Surrogate-model predictions

Pnma Co2Si(101) on R-3m SrSn2As2(0001) by ML-r2SCAN+rVV10 → work of separation 1.89 J/m²
tetragonal Ti5Si4(100)/rhombohedral Th3N4(0001) by ML-r2SCAN+rVV10 (remark: this method failed a lab check: work of separation) → work of separation 2.43 J/m²